These calculated values have been blurred a little, so none is exact

Q: What does approximate HSE06 give for Si on Hf's site next to Ta on Hf's site in monoclinic HfO2 (P21/c) (remark: some electrons of Si_Hf–Ta_Hf(-2) may be the host's own; some electrons of Si_Hf(-2) may be the host's own)?
A: The association energy for Si_Hf^2- + Ta_Hf^0 -> (Si_Hf–Ta_Hf)^2- (> 0 is attractive) is 0.06 eV.

Q: What does approximate HSE06 give for C on N's site next to S on N's site in wurtzite AlN (P63mc)?
A: The (2+/+) thermodynamic transition level above the valence band edge is 0.63 eV.

Task: estimate the approximate r²SCAN result for S_i diffusion in rhombohedral lithium tantalate (q=+2).
Answer: ΔEm for 3D migration 0.7 eV

Task: estimate the approximate HSE06 result for vacancy-mediated gallium diffusion on the zinc sublattice in zincblende zinc selenide (q=-1).
Answer: ΔEm for 3D migration 1.66 eV

Task: estimate the approximate HSE06 result for a complex of sulfur substituting for nitrogen and carbon substituting for gallium in hexagonal gallium nitride.
Answer: association energy for Fermi energy at mid-gap (> 0 is attractive) 0.41 eV

Task: estimate the approximate HSE06 result for F on O's site next to interstitial H in α-Al2O3 (R-3c).
Answer: association energy for F_O^+ + H_i^+ -> (F_O–H_i)^2+ (> 0 is attractive) 0.4 eV

Task: estimate the approximate HSE06 result for N on C's site next to Ti on Si's site in 4H-SiC (P63mc).
Answer: association energy for N_C^+ + Ti_Si^- -> (N_C–Ti_Si)^0 (> 0 is attractive) 1.85 eV

Task: estimate the approximate HSE06 result for B on Ge's site next to a vacancy of Si in zinc-blende SiGe (F-43m) (an ordered alloy).
Answer: association energy for B_Ge^- + V_Si^+ -> (B_Ge–V_Si)^0 (> 0 is attractive) 0.05 eV

Q: What does approximate HSE06 give for Mg on Hf's site next to Sc on Hf's site in HfZrO4 (Pc) (an ordered alloy)?
A: The association energy for Fermi energy at mid-gap (> 0 is attractive) is -0.24 eV.

Q: What does approximate HSE06 give for He migration by the interstitial mechanism in GaSb (F-43m) (zinc-blende, charge 0)?
A: The ΔEm for 3D migration is 0.64 eV.

Task: estimate the approximate HSE06 result for a complex of a boron-site vacancy and oxygen substituting for nitrogen in hexagonal boron nitride (remark: v_B can rearrange into a lower defect).
Answer: association energy for Fermi energy at the valence band edge (> 0 is attractive) 1.49 eV

Q: What does approximate HSE06 give for a complex of the oxygen interstitial and the fluorine interstitial in germanium-I?
A: The association energy for Fermi energy at mid-gap (> 0 is attractive) is 0.17 eV.